# Machine-learning estimates for possibly hypothetical materials (not simulated directly)

Ca₃Zn₄SnGe₃ [No. 36]
functional: ML-r²SCAN
ε2^inter(2 eV): 26

Hf₃C₂Bi₂ [No. 205]
functional: ML-r²SCAN
ε2^inter(2 eV): 15